# Machine-learning estimates for possibly hypothetical materials (not simulated directly)

ML-HSE06+SOC gives the interface of In₀.₂₅Ga₀.₇₅Sb with In₀.₈₇₅Ga₀.₁₂₅As₀.₅₆₂₅Sb₀.₄₃₇₅ on a (001) AlAs₀.₅₅Sb₀.₄₅ substrate (remark: this method failed a lab check) a hole barrier from the first layer into the second layer of 0.3 eV.
ML-HSE06+SOC predicts that the interface of Hg₀.₁₈₇₅Cd₀.₈₁₂₅S with ZnS₀.₄₃₇₅Te₀.₅₆₂₅ on a (001) InP substrate (remark: this method failed a lab check) has a hole barrier from the first layer into the second layer of -0.9 eV.
ML-HSE06+SOC gives the interface of Si₀.₅₉₃₇₅Ge₀.₃₁₂₅Sn₀.₀₉₃₇₅ with Si₀.₇₁₈₇₅Ge₀.₂₈₁₂₅ on a (001) Al₀.₂₅Ga₀.₇₅P substrate (remark: this method failed a lab check) a hole barrier from the first layer into the second layer of 0.4 eV.
ML-HSE06+SOC gives the interface of Si₀.₅Ge₀.₅ with Si₀.₅₉₃₇₅Ge₀.₄₀₆₂₅ on a (110) Ge substrate (remark: this method failed a lab check) a hole barrier from the first layer into the second layer of 0.0 eV.